Learned estimates of DFT results for known or invented materials.

compound	symmetry	case	functional	remark	result
InTeSe glass (atomic ratio In:Te:Se = 38:17:45)	-	-	ML-r2SCAN with HSE06's shift	a learned potential made the glass; this method failed a lab check	estimated Tauc band gap 1.05 eV
Ru2Al3(110) surface	Immm, orthorhombic	-	ML-RPBE	-	C adsorption energy (RPBE) 2.22 eV
orthorhombic BaPdS2(110) with a cubic lithium hydride (100) overlayer	-	-	ML-r2SCAN+rVV10 with HSE06 band edges	-	valence-band edge of LiH above that of BaPdS2 -0.66 eV
Fm-3m PbSe(111) on R-3m LiRhO2(10-14)	-	-	ML-r2SCAN+rVV10 with HSE06 band edges	-	valence-band edge of PbSe above that of LiRhO2 0.99 eV
ZrCuHg(001) surface	Pnma, orthorhombic	-	ML-r²SCAN	-	hydrogen adsorption energy calculated with the r²SCAN functional -0.61 eV
KLaUO6	Imma	(101) surface	ML-r²SCAN	-	ionization energy 5.12 eV
NiSb3O6	P1, triclinic	-	ML-HSE	-	estimated band gap Eg 2.28 eV
TaPd	Pmma, orthorhombic	Pd–Ta antisite pair, charge: 0	ML-r²SCAN	-	formation energy of a pair of neighbouring anti-site defects 1.21 eV
InAlP2(001) covered by Pd5B2	-	-	ML-r2SCAN with HSE06 band edges	this method failed a lab check	φBn 1.21 eV
Ba2Sn8Sb	P-1, triclinic	Sb–Sn antisite pair, charge: 0	ML-r²SCAN	-	formation energy of a pair of neighbouring anti-site defects -0.11 eV
GeSbSe glass (atomic ratio Ge:Sb:Se = 14:11:75)	-	-	ML-r2SCAN+D3	a learned potential made the glass	estimated bandgap energy with band tails omitted 1.53 eV
bilayer TaC4O4F(H2O)2	-	-	ML-r2SCAN+rVV10	this method failed a lab check	work of separation 0.377 J/m²